ML estimates (not first-principles results).

Q: What does ML-r2SCAN+rVV10 and r2SCAN give for orthorhombic Ba5 P6 Sn2 (space group #55)?
A: The average LO phonon energy is 27.4 meV.

Q: What does ML-r²SCAN give for Na2La2P4S13 (space group P-31c)?
A: The average LO phonon energy is 25.6 meV.

Task: estimate the ML-r2SCAN+rVV10 and r2SCAN result for triclinic Al3 N5 Sr3 (space group #2).
Answer: average LO phonon energy 57.1 meV

Q: What does ML-r²SCAN give for BeSnN2 (space group Pna21)?
A: The average LO phonon energy is 84.3 meV.

Task: estimate the ML-r2SCAN+rVV10 and r2SCAN result for Li(NH3)Cl (space group Cmc21).
Answer: average LO phonon energy 46.4 meV

Q: What does ML-r2SCAN+rVV10 and r2SCAN give for Na3P (space group P63/mmc)?
A: The average LO phonon energy is 29.8 meV.

Task: estimate the ML-r2SCAN+rVV10 and r2SCAN result for tetragonal Al2 Bi1 Se4 (space group #126).
Answer: average LO phonon energy 23.5 meV

Task: estimate the ML-r²SCAN result for trigonal Ga1 Lu1 O6 Te1 (space group #149).
Answer: average LO phonon energy 66.8 meV

Q: What does ML-r²SCAN give for hexagonal MgSe (magnesium selenide) (space group #186)?
A: The average LO phonon energy is 42.4 meV.

Task: estimate the ML-r2SCAN+rVV10 and r2SCAN result for tetragonal Al1 In1 Mg1 Se4 (space group #82).
Answer: average LO phonon energy 31.0 meV

Q: What does ML-r2SCAN+rVV10 and r2SCAN give for RbYSnS4 (space group P21)?
A: The average LO phonon energy is 28.8 meV.

Task: estimate the ML-r²SCAN result for monoclinic Ca1 O6 Sr5 (space group #12).
Answer: average LO phonon energy 58.2 meV